* triclinic Te$_{2}$O$_{3}$F$_{2}$ in P$\bar{1}$, No. 2, sulfur-on-fluorine substitution: ML-DD-RSH-CAM (remark: further charges may be stable) (-/0) defect level above the top of the valence band 2.60 eV
* Cd3Te2S in Cc, S on Cd's site: ML-r2SCAN with HSE06 band edges (remark: further charges may be stable) (-/0) defect level above the top of the valence band 1.12 eV
* rhombohedral LiBeTiF$_{7}$ in R3, No. 146, fluorine monovacancy: ML-HSE (remark: further charges may be stable) (-/0) defect level above the top of the valence band 7.18 eV
* rhombohedral scandium carbodiimide (Sc$_{2}$(CN$_{2}$)$_{3}$) in R$\bar{3}$c, No. 167, antisite nitrogen on the scandium sublattice: ML-r2SCAN with HSE06 band edges (remark: further charges may be stable) (-/0) defect level above the top of the valence band 2.24 eV
* orthorhombic zinc monoarsenide (ZnAs) in Pbca, No. 61, silicon-on-arsenic substitution: ML-DD-RSH-CAM (remark: further charges may be stable) (-/0) defect level above the top of the valence band 0.00 eV
* Sr2HgIn2S5 in Cm, Sr vacancy: ML-HSE (remark: further charges may be stable) (-/0) defect level above the top of the valence band 0.47 eV
* orthorhombic CdAs in Pbca, No. 61, selenium-on-arsenic substitution: ML-DD-RSH-CAM (remark: further charges may be stable) (-/0) defect level above the top of the valence band 0.66 eV
* Si3N4 in P31c, N on Si's site: ML-HSE (remark: further charges may be stable) (-/0) defect level above the top of the valence band 2.82 eV
* Ba3InSe4Br in I4/mcm, Mg on In's site: ML-DD-RSH-CAM (remark: further charges may be stable) (-/0) defect level above the top of the valence band 0.80 eV
* monoclinic Ca$_{3}$Si$_{2}$As$_{4}$ in C2/c, No. 15, nitrogen-on-arsenic substitution: ML-r2SCAN+rVV10 with HSE06 band edges (remark: further charges may be stable) (-/0) defect level above the top of the valence band 1.58 eV
* Mg2ZnTeS2 in Cmc21, Zn vacancy: ML-DD-RSH-CAM (remark: further charges may be stable) (-/0) defect level above the top of the valence band 1.62 eV
* tetragonal Cu$_{2}$HgSiSe$_{4}$ in I$\bar{4}$2m, No. 121, phosphorus-on-silicon substitution: ML-r2SCAN with HSE06 band edges (remark: further charges may be stable) (-/0) defect level above the top of the valence band 1.08 eV
* rhombohedral aluminium selenide (Al$_{2}$Se$_{3}$) in R$\bar{3}$c, No. 167, antisite selenium on the aluminum sublattice: ML-DD-RSH-CAM (remark: further charges may be stable) (-/0) defect level above the top of the valence band 1.18 eV
* BaAl(BO3)F2 in P-62c, V on Al's site: ML-r2SCAN with HSE06 band edges (remark: further charges may be stable) (-/0) defect level above the top of the valence band 5.94 eV
* tetragonal lithium carbodiimide (Li$_{2}$CN$_{2}$) in I4/mmm, No. 139, iron-on-lithium substitution: ML-HSE (remark: further charges may be stable) (-/0) defect level above the top of the valence band 4.58 eV
* tetragonal Sr$_{2}$GaSbO$_{6}$ in I4/m, No. 87, nitrogen-on-oxygen substitution: ML-DD-RSH-CAM (remark: further charges may be stable) (-/0) defect level above the top of the valence band 3.37 eV